Machine-learning estimates, not calculations

## ferroelectric orthorhombic hafnium dioxide, Sc_Hf–Si_Hf
estimated HSE06 results
Eb for Sc_Hf (q = -1) + Si_Hf (q = -2) -> (Sc_Hf-Si_Hf) (q = -3) (positive means attraction): -0.11 eV